These calculated values have been blurred a little, so none is exact.

The grain-boundary segregation free energy ΔG$_{seg}$ that approximate DFT (r2SCAN) assigns to Y in Ir at 450 K is about -1.5 eV.
For Tl in Ag at 900 K, we find the approximate DFT (r2SCAN) grain-boundary segregation free energy ΔG$_{seg}$ to be -0.11 eV.
Using approximate DFT (r2SCAN), we find that the grain-boundary segregation free energy ΔG$_{seg}$ for Na in Ru at 800 K is -0.81 eV.
Question: For the In impurity in Pt at T = 850 K, what is the grain-boundary segregation free energy ΔG$_{seg}$ in approximate DFT (r2SCAN)? Answer: about -0.1 eV.
The approximate DFT (r2SCAN) value of the grain-boundary segregation free energy ΔG$_{seg}$ for the Cl impurity in Pd at T = 550 K is about -1.0 eV.
With exchange and correlation described by approximate DFT (r2SCAN), the grain-boundary segregation free energy ΔG$_{seg}$ for the Te impurity in Ir at T = 450 K is -1.55 eV.
The grain-boundary segregation free energy ΔG$_{seg}$ obtained with approximate DFT (r2SCAN) for the As impurity in Pt at T = 700 K is -0.45 eV.
The grain-boundary segregation free energy ΔG$_{seg}$ that approximate DFT (r2SCAN) assigns to the Si impurity in Mo at T = 600 K is -0.92 eV.
Estimated grain-boundary segregation free energy ΔG$_{seg}$ for the Ta impurity in Au at T = 700 K (approximate DFT (r2SCAN)): about -0.20 eV.
The approximate DFT (r2SCAN) number for the grain-boundary segregation free energy ΔG$_{seg}$ of I in Ru at 450 K is about -1.51 eV.
Approximate DFT (r2SCAN) predicts the grain-boundary segregation free energy ΔG$_{seg}$ for Ga in hcp Co at 750 K to be about -0.3 eV.
The value we adopt for the approximate DFT (r2SCAN) grain-boundary segregation free energy ΔG$_{seg}$ of the vanadium impurity in W at T = 850 K is -0.05 eV.
At the approximate DFT (r2SCAN) level, the grain-boundary segregation free energy ΔG$_{seg}$ for Y in Mo at 550 K is -1.53 eV.
We consider the As impurity in Ru at T = 550 K, for which the approximate DFT (r2SCAN) grain-boundary segregation free energy ΔG$_{seg}$ is -0.99 eV.
For Ag in Ti at 750 K, the approximate DFT (r2SCAN) grain-boundary segregation free energy ΔG$_{seg}$ is about -0.5 eV.
System: the Be impurity in Ir at T = 900 K; functional: approximate DFT (r2SCAN); grain-boundary segregation free energy ΔG$_{seg}$: -0.64 eV.
